Approximate values from a learned model for known or invented materials (not simulated directly)

NiCu5Au6 (Immm) / ML-r2SCAN / resistivity times mean free path: 9.9 ×10⁻¹⁶ Ω m²
tetragonal Sc₈MnB₂Mo (I4/mmm) / ML-r2SCAN / resistivity times mean free path: 32.3 ×10⁻¹⁶ Ω m²
tetragonal InCu₆S₄ (I4/mmm) / ML-r2SCAN / resistivity times mean free path: 36.6 ×10⁻¹⁶ Ω m²
Ca5La (P4/mmm) / ML-r2SCAN / resistivity times mean free path: 29.0 ×10⁻¹⁶ Ω m²
cubic ScHfRhCu (F4̄3m) / ML-r2SCAN / resistivity times mean free path: 9.9 ×10⁻¹⁶ Ω m²
ZrIn2Co3Pd3Au3 (Amm2) / ML-r2SCAN / resistivity times mean free path: 21.3 ×10⁻¹⁶ Ω m²
monoclinic Pd₄ZnLa₅ (C2/m) / ML-r2SCAN / resistivity times mean free path: 20.2 ×10⁻¹⁶ Ω m²
orthorhombic LaRhZn₂ (Cmcm) / ML-r2SCAN / resistivity times mean free path: 16.2 ×10⁻¹⁶ Ω m²
Cu2GaTe3 (Imm2) / ML-r2SCAN+rVV10 / resistivity times mean free path: 24.8 ×10⁻¹⁶ Ω m²
Ac3GeS2 (Immm) / ML-r2SCAN / resistivity times mean free path: 28.0 ×10⁻¹⁶ Ω m²
orthorhombic Sb₅VRh₂ (Pcc2) / ML-r2SCAN / resistivity times mean free path: 59.1 ×10⁻¹⁶ Ω m²
LaIr (P63/mmc) / ML-r2SCAN / resistivity times mean free path: 26.7 ×10⁻¹⁶ Ω m²